Machine-learning estimates, not calculations

compound	method	remark	work of separation per unit area [J/m2]
Ag (110) (Fm$\bar{3}$m) on a Mo$_5$Si$_3$ (110) (I4/mcm) substrate	surrogate r2SCAN+rVV10	-	2.51
Hf$_2$S (10$\bar{1}$0) (P6$_3$/mmc) on a RbCaF$_3$ (100) (Pm$\bar{3}$m) substrate	surrogate r2SCAN+rVV10	this method failed a lab check: work of separation	0.64